Surrogate-model predictions

Within surrogate HSE06, the C_S-Li_W pair in 2H-WS2 (space group P63/mmc) is found to have a pair binding energy (C_S(0) + Li_W(-1) → C_S–Li_W(-1)) of 1.06 eV.